Surrogate-model predictions

formula & functional & remark & work of separation W_sep [J m⁻²] \\
\hline
MoN(10-10) (P6_3mc)/ZnAl2Se4(100) (I-4) & surrogate r2SCAN+rVV10 & this method failed a lab check: work of separation & 1.05 \\
PdGe(011) (Pnma)/AuSn(10-10) (P6_3/mmc) & surrogate r2SCAN+rVV10 & - & 1.76 \\
Fe3Al(110) (Fm-3m)/BaAg5(0001) (P6/mmm) & surrogate r2SCAN+rVV10 & - & 2.35 \\
ScNi2(110) (Fd-3m)/Pd(110) (Fm-3m) & surrogate r2SCAN+rVV10 & - & 4.98 \\
Rb2PtS2(001) (Immm)/As2Te3(201) (C2/m) & surrogate r2SCAN+rVV10 & - & 0.36 \\
Cmcm YSi(001) on P4/mmm TiAl(110) & surrogate r2SCAN+rVV10 & - & 2.21 \\
Ni3Sn4(001) (C2/m)/Ni3S2(10-11) (R32) & surrogate r2SCAN+rVV10 & - & 1.51 \\
film of RuAl(110) on BeAl2O4(100) & surrogate r2SCAN+rVV10 & this method failed a lab check: a work of adhesion's change between two substrates & 1.55 \\
I4/m CsAgO(100) on P63/mmc MoSe2(0001) & surrogate r2SCAN+rVV10 & - & 0.2 \\
Pm-3m MgAu(111) on Cmce P(010) & surrogate r2SCAN+rVV10 & this method failed a lab check: work of separation & 0.88 \\
film of Sr(111) on polar orthorhombic hafnia-type HfO2(100) & surrogate r2SCAN+rVV10 & this method failed a lab check: a work of adhesion's change between two substrates & 1.36 \\
Fm-3m HoAs(100) on C2/m CuAl(001) & surrogate r2SCAN+rVV10 & - & 1.79 \\
P-3m1 TiTe2(0001) on P41212 TeO2(110) & surrogate r2SCAN+rVV10 & this method failed a lab check: work of separation & 0.21 \\
Au(110) (Fm-3m)/ZnPdF6(12-32) (R-3) & surrogate r2SCAN+rVV10 & this method failed a lab check: work of separation & 1.08 \\
RuAl(110) (Pm-3m)/CsF(100) (Fm-3m) & surrogate r2SCAN+rVV10 & this method failed a lab check: work of separation & 0.48 \\
TaB2(0001) (P6/mmm)/AlInP2(100) (P-4m2) [zincblende (110)] & surrogate r2SCAN+rVV10 & this method failed a lab check: work of separation & 2.9 \\
Ir(100) (Fm-3m)/ZrTe(10-10) (P-6m2) & surrogate r2SCAN+rVV10 & - & 2.41 \\
Pa(110) (I4/mmm)/ZrMo2(111) (Fd-3m) & surrogate r2SCAN+rVV10 & - & 5.09 \\
Fd-3m LuIr2(110) on Pna21 ZnSiN2(010) & surrogate r2SCAN+rVV10 & this method failed a lab check: work of separation & 2.51 \\
Co2Al9(101) (P2_1/c)/DyCl3(001) (Cmcm) & surrogate r2SCAN+rVV10 & this method failed a lab check: work of separation & 0.62 \\
Ir2P(111) (Fm-3m)/Cu(100) (Fm-3m) & surrogate r2SCAN+rVV10 & - & 3.16 \\
BaBiO3(10-1) (C2/m)/AlSb(110) (F-43m) & surrogate r2SCAN+rVV10 & - & 2.28 \\
film of Ni(001) on TiAl-ended Ti3AlN(111) & surrogate r2SCAN+rVV10 & this method has passed no lab check, and failed one on pairs that react & 5.14 \\
F-43m SiC(100) on F-43m TbNiSb(110) & surrogate r2SCAN+rVV10 & - & 3.41 \\